Machine-learning estimates, not calculations

Compound & Method & Remark & Interfacial work of separation [J/m^2] \\
\hline
Fm-3m HfN(100) on P-3m1 CaMg2As2(0001) & ML-predicted r²SCAN+rVV10 & this method failed a lab check: work of separation & 0.96 \\
ZrPtGe(100) [Pnma] grown on Au(111) [Fm$\bar{3}$m] & ML-predicted r²SCAN+rVV10 & - & 3.28 \\
C2/m Pt3Si(11-1) on Fd-3m ZrW2(111) & ML-predicted r²SCAN+rVV10 & - & 5.69 \\
YPd$_3$(100) [Pm$\bar{3}$m] grown on Al(100) [Fm$\bar{3}$m] & ML-predicted r²SCAN+rVV10 & - & 4.9 \\